Within ML-HSE06 hybrid DFT, Mg on Si's site in Ag2MgSiTe4 (I-4) (remark: further charges may be stable) is found to have a trap level Et − Ev (0/1−) of 0.2 eV. Li at the Mg position (Li(Mg)) in triclinic calcium magnesium diphosphate (#2) was studied in ML-r2SCAN with HSE06 band edges (remark: further charges may be stable), where its trap level Et − Ev (0/1−) equals 1.8 eV. Li at the Zn position (Li(Zn)) in ZnSc₂S₄ thiospinel was studied in ML-DD-RSH-CAM (remark: further charges may be stable), where its trap level Et − Ev (0/1−) equals 0.1 eV. Within ML-DD-RSH-CAM, Pt on Ti's site in Hf3TiS8 (P-1) (remark: further charges may be stable) is found to have a trap level Et − Ev (0/1−) of 1.3 eV. A Cl vacancy (V(Cl)) in monoclinic RhIrCl₆ (#5) was studied in ML-HSE06 hybrid DFT (remark: further charges may be stable), where its trap level Et − Ev (0/1−) equals 1.9 eV. Within ML-r2SCAN with HSE06 band edges, O at the P position (O(P)) in orthorhombic KP₄N₇ (#62) (remark: further charges may be stable) is found to have a trap level Et − Ev (0/1−) of 2.5 eV. Within ML-r2SCAN with HSE06 band edges, a F interstitial (Fᵢ) in monoclinic LuZrO₃F (#4) (remark: further charges may be stable) is found to have a trap level Et − Ev (0/1−) of 1.2 eV. Within ML-r2SCAN with HSE06 band edges, Li at the Zn position (Li(Zn)) in tetragonal CuZn₂InS₄ (#121) (remark: further charges may be stable) is found to have a trap level Et − Ev (0/1−) of 0.2 eV. Within ML-HSE06 hybrid DFT, K at the Cs position (K(Cs)) in triclinic CsHfPS₅ (#2) (remark: further charges may be stable) is found to have a trap level Et − Ev (0/1−) of 2.9 eV. Within ML-HSE06 hybrid DFT, antisite Zn on the Li sublattice (Zn(Li)) in tetragonal LiZn₂BS₄ (#121) (remark: further charges may be stable) is found to have a trap level Et − Ev (0/1−) of 3.6 eV. An Ag vacancy (V(Ag)) in orthorhombic Ag₆NCl₃ (#73) was studied in ML-r2SCAN with HSE06 band edges (remark: further charges may be stable), where its trap level Et − Ev (0/1−) equals 0.4 eV. Within ML-HSE06 hybrid DFT, N at the O position (N(O)) in trigonal SrCdO₂ (#156) (remark: further charges may be stable) is found to have a trap level Et − Ev (0/1−) of 1.9 eV. N at the O position (N(O)) in orthorhombic BaNiO₂ (#63) was studied in ML-HSE06 hybrid DFT (remark: further charges may be stable), where its trap level Et − Ev (0/1−) equals 1.4 eV. Ag at the Zn position (Ag(Zn)) in tetragonal zinc silicon diarsenide (#122) was studied in ML-DD-RSH-CAM (remark: further charges may be stable), where its trap level Et − Ev (0/1−) equals 0.1 eV. Within ML-r2SCAN+rVV10 with HSE06 band edges, antisite Ge on the Te sublattice (Ge(Te)) in monoclinic Sc₂GeTe₄ (#12) (remark: further charges may be stable) is found to have a trap level Et − Ev (0/1−) of 0.1 eV. Within ML-HSE06 hybrid DFT, a Dy atom occupying a Cu lattice site in CuSrSCl (P4/nmm) (remark: further charges may be stable; 4f levels left out) is found to have a trap level Et − Ev (0/1−) of 2.7 eV. Within ML-HSE06 hybrid DFT, Ir at the Sr position (Ir(Sr)) in rhombohedral strontium magnesium diphosphate (#146) (remark: further charges may be stable) is found to have a trap level Et − Ev (0/1−) of 4.6 eV. Ga at the Sn position (Ga(Sn)) in trigonal stannic selenide (#164) was studied in ML-HSE06 hybrid DFT (remark: further charges may be stable), where its trap level Et − Ev (0/1−) equals 0.5 eV. Within ML-r2SCAN with HSE06 band edges, K at the Ba position (K(Ba)) in orthorhombic Ba₂Ge (#62) (remark: further charges may be stable) is found to have a trap level Et − Ev (0/1−) of 0.0 eV. An Al vacancy (V(Al)) in hexagonal aluminium monotelluride (#194) was studied in ML-HSE06 hybrid DFT (remark: further charges may be stable), where its trap level Et − Ev (0/1−) equals 0.2 eV. O on Cl's site in Zn4BAu2ClO6 (P321) was studied in ML-HSE06 hybrid DFT (remark: further charges may be stable), where its trap level Et − Ev (0/1−) equals 0.8 eV. Within ML-DD-RSH-CAM, O at the As position (O(As)) in tetragonal zinc diarsenide (#96) (remark: further charges may be stable) is found to have a trap level Et − Ev (0/1−) of 1.0 eV. Within ML-r2SCAN+rVV10 with HSE06 band edges, N at the Te position (N(Te)) in monoclinic Mg₂HgSiTe₃Se (#8) (remark: further charges may be stable) is found to have a trap level Et − Ev (0/1−) of 0.1 eV. A Ca vacancy (V(Ca)) in orthorhombic CaCuAs (#63) was studied in ML-HSE06 hybrid DFT (remark: further charges may be stable), where its trap level Et − Ev (0/1−) equals 0.0 eV. A Mn interstitial (Mnᵢ) in monoclinic LiCuMn₂O₆ (#8) was studied in ML-HSE06 hybrid DFT (remark: further charges may be stable), where its trap level Et − Ev (0/1−) equals 2.2 eV. As at the Si position (As(Si)) in tetragonal Na₅Nd₄Si₄O₁₆F (#82) was studied in ML-r2SCAN with HSE06 band edges (remark: further charges may be stable; 4f levels left out), where its trap level Et − Ev (0/1−) equals 4.0 eV. Li at the Ca position (Li(Ca)) in orthorhombic CaB₄S₇ (#31) was studied in ML-r2SCAN with HSE06 band edges (remark: further charges may be stable), where its trap level Et − Ev (0/1−) equals 0.5 eV. Within ML-HSE06 hybrid DFT, F at the Se position (F(Se)) in tetragonal FeInSe₂ (#122) (remark: further charges may be stable) is found to have a trap level Et − Ev (0/1−) of 1.0 eV. Li at the Zn position (Li(Zn)) in tetragonal MgZnTe₂ (#115) was studied in ML-HSE06 hybrid DFT (remark: further charges may be stable), where its trap level Et − Ev (0/1−) equals 0.2 eV. Within ML-r2SCAN with HSE06 band edges, antisite Ga on the N sublattice (Ga(N)) in rhombohedral Al₃GaN₄ (#148) (remark: further charges may be stable) is found to have a trap level Et − Ev (0/1−) of 3.6 eV. Within ML-r2SCAN with HSE06 band edges, antisite Sn on the O sublattice (Sn(O)) in triclinic Sn₂B₂O₅ (#1) (remark: further charges may be stable) is found to have a trap level Et − Ev (0/1−) of 1.8 eV. Within ML-HSE06 hybrid DFT, N at the O position (N(O)) in rhombohedral zinc(II) carbonate (#167) (remark: further charges may be stable) is found to have a trap level Et − Ev (0/1−) of 2.4 eV.